Estimated by a model fitted to DFT

We ran ML-predicted HSE06 on the Sr-Co pair (Sr_Hf–Co_i) in monoclinic hafnia and found that its association energy (positive if bound) for Sr_Hf[-2] + Co_i[+3] → (Sr_Hf-Co_i)[+1] is 1.96 eV.

We ran ML-estimated HSE06 on Ga on Si's site next to Sb on Si's site in 4H-SiC in P63mc and found that its association energy (positive if bound) for Ga_Si[-1] + Sb_Si[+1] → (Ga_Si-Sb_Si)[0] is 0.42 eV.